Values estimated by a neural network for real and hypothetical materials (not simulated directly):

We ran ML-r²SCAN with HSE06 band edges on zinc-site neodymium (NdZn) in MgZnSeS in R3m (under the most favorable growth conditions for the defect) (remark: further charges may be stable) and found that its formation energy for E$_{F}$ in the middle of the band gap is 1.24 eV.
When amorphous H39C38Zr23 at 2.269 g/cm³ is calculated with ML-r²SCAN+rVV10 (remark: a learned potential made the glass), the formation energy E$_{f}$ is -0.24 eV per atom.
When RbLiLaScSe4 in R3m is calculated with ML-HSE, the estimated band-gap energy is 2.40 eV.
When CuCsAs in P4/nmm is calculated with ML-r²SCAN+rVV10, the heat of formation is -0.31 eV per atom.
When a KI(100)/CaGa$_{2}$As$_{2}$(10-14) heterostructure is calculated with ML-r²SCAN+rVV10 with HSE06 band edges, the valence band offset E$_{v}$(KI) − E$_{v}$(CaGa$_{2}$As$_{2}$) is -3.76 eV.
When the (100) surface of Sr7ZrNO11 in P2221 (from the bulk band edges) is calculated with ML-r²SCAN+rVV10, the ionization potential (IP) is 3.49 eV.
We ran ML-r²SCAN+rVV10 with HSE06 band edges on magnesium-site europium (EuMg) in MgCdGe$_{2}$As$_{4}$ in I-4 (remark: further charges may be stable) and found that its (1+/0) level relative to the valence band maximum is 0.33 eV.
We ran ML-r²SCAN+rVV10 on Ag$_{3}$NbSe$_{2}$S$_{2}$ in Cmm2 and found that its m$_{h}$* is 0.73 mₑ.
When Sn$_{2}$VO$_{4}$ in I-42d is calculated with ML-r²SCAN+U and HSE06, the static dielectric constant κ is 19.1.
We ran ML-GGA-PBEsol on a (-212)-oriented NaMo$_{2}$O$_{5}$ surface in P-1 and found that its E$_{vac}$ − E$_{F}$ is 4.32 eV.
When Sr$_{3}$SnS$_{4}$ in Pmmm is calculated with ML-r²SCAN+rVV10, the electron band mass is 0.263 mₑ.
We ran ML-r²SCAN on Ni$_{4}$B$_{3}$/ZnO(0001) and found that its areal energy density of the interface is 1.32 J m-2.